Surrogate-model predictions

Task: estimate the surrogate HSE06 result for a lattice vacancy complexed with the Na interstitial in elemental silicon (Si).
Answer: binding energy (positive if they attract) (v_Si(-2) + Na_i(+1) + e⁻ → v_Si–Na_i(-2)) 1.46 eV

Task: estimate the surrogate HSE06 result for La on W's site next to Nb on W's site in 2H-WS2 (space group P63/mmc).
Answer: binding energy (positive if they attract) (La_W(+1) + Nb_W(-1) → La_W–Nb_W(0)) 0.67 eV

Q: What does estimated HSE06 give for Na on In's site next to Si on In's site in zinc-blende InP (space group F-43m)?
A: The binding energy (positive if they attract) (Na_In(-1) + Si_In(+1) → Na_In–Si_In(0)) is 0.58 eV.

Task: estimate the surrogate HSE06 result for the H interstitial complexed with the N interstitial in zinc(II) oxide (ZnO).
Answer: binding energy (positive if they attract) (H_i(+1) + N_i(-1) → H_i–N_i(0)) 1.79 eV

Task: estimate the ML-predicted HSE06 result for Sr substituting for Hf complexed with Te substituting for O in hafnium zirconate (HfZrO4) (space group Pc) (modeled as an ordered alloy).
Answer: binding energy (positive if they attract) (between neutral defects) 3.03 eV

Task: estimate the surrogate HSE06 result for Fe on Mg's site next to N on O's site in MgO (space group Fm-3m).
Answer: binding energy (positive if they attract) (Fe_Mg(0) + N_O(-1) → Fe_Mg–N_O(-1)) 0.53 eV

Task: estimate the ML-predicted HSE06 result for S substituting for O complexed with the Co interstitial in monoclinic hafnium dioxide (space group P2_1/c).
Answer: binding energy (positive if they attract) (S_O(0) + Co_i(+1) → S_O–Co_i(+1)) 0.4 eV

Task: estimate the ML-predicted HSE06 result for Fe on Al's site next to Ge on Al's site in α-Al2O3 (space group R-3c).
Answer: binding energy (positive if they attract) (Fe_Al(-2) + Ge_Al(-1) → Fe_Al–Ge_Al(-3)) -0.33 eV

Q: What does ML-predicted HSE06 give for O substituting for P complexed with the Li interstitial in gallium(III) phosphide (GaP)?
A: The binding energy (positive if they attract) (Fermi level at mid-gap) is 0.41 eV.

Q: What does ML-estimated HSE06 give for B substituting for W complexed with Zn substituting for W in 2H-tungsten(IV) selenide?
A: The binding energy (positive if they attract) (B_W(-1) + Zn_W(-1) → B_W–Zn_W(-2)) is 0.22 eV.

Task: estimate the estimated HSE06 result for Mo substituting for Ga complexed with Y substituting for Ga in monoclinic gallia.
Answer: binding energy (positive if they attract) (Mo_Ga(+2) + Y_Ga(0) → Mo_Ga–Y_Ga(+2)) 0.03 eV

Q: What does ML-HSE06 give for Cl substituting for N complexed with Sb substituting for B in hexagonal boron nitride?
A: The binding energy (positive if they attract) (Fermi level at the conduction band's bottom) is 3.19 eV.

Q: What does ML-predicted HSE06 give for interstitial Li next to interstitial O in hexagonal La2O3 (space group P-3m1)?
A: The binding energy (positive if they attract) (Li_i(+1) + O_i(-2) → Li_i–O_i(-1)) is 0.71 eV.

Task: estimate the estimated HSE06 result for C substituting for N complexed with Se substituting for N in gallium(III) nitride (GaN).
Answer: binding energy (positive if they attract) (between neutral defects) 2.91 eV

Q: What does ML-predicted HSE06 give for Ga substituting for Hf complexed with the Na interstitial in hafnon (hafnium orthosilicate)?
A: The binding energy (positive if they attract) (between neutral defects) is 7.17 eV.

Task: estimate the estimated HSE06 result for S substituting for O complexed with the H interstitial in c-indium sesquioxide.
Answer: binding energy (positive if they attract) (S_O(+4) + H_i(+1) → S_O–H_i(+5)) -1 eV